La3GdCuO7 in P-1
functional: ML-r2SCAN shifted to the HSE06 gap
predicted excess of the optical onset over the energy gap: 0.243 eV

KCu2VS4 in Ama2
functional: ML-r2SCAN shifted to the HSE06 gap
predicted excess of the optical onset over the energy gap: 0.150 eV

Na4MoO5 in P21/c
functional: ML-r2SCAN shifted to the HSE06 gap
predicted excess of the optical onset over the energy gap: 0.071 eV

Ga3Al5O12 in C2/m
functional: ML-r2SCAN+U shifted to the HSE06 gap
predicted excess of the optical onset over the energy gap: 0.183 eV

Zn₃Ga₂SeTe₅ in R3
functional: ML-r2SCAN shifted to the HSE06 gap
predicted excess of the optical onset over the energy gap: 0.119 eV

Cs₂SnI₄ in C2/m
functional: ML-r2SCAN+rVV10 shifted to the HSE06 gap
predicted excess of the optical onset over the energy gap: 0.096 eV

NaTlF₂ in Pmc2₁
functional: ML-r2SCAN shifted to the HSE06 gap
predicted excess of the optical onset over the energy gap: 0.357 eV

C17H13NO2Se in P-1
functional: ML-r2SCAN+rVV10 shifted to the HSE06 gap
predicted excess of the optical onset over the energy gap: 0.061 eV

Na₂HGdBr₆ in R3
functional: ML-r2SCAN+rVV10 shifted to the HSE06 gap
predicted excess of the optical onset over the energy gap: 0.095 eV

CsFr₃Cu₂P₂ in Pm
functional: ML-r2SCAN shifted to the HSE06 gap
predicted excess of the optical onset over the energy gap: 0.295 eV

CsNaFe₂S₄ in C2
functional: ML-r2SCAN+rVV10 shifted to the HSE06 gap
predicted excess of the optical onset over the energy gap: 0.222 eV

RbSb₄F₁₃ in I4/m
functional: ML-r2SCAN+rVV10 shifted to the HSE06 gap
predicted excess of the optical onset over the energy gap: 0.125 eV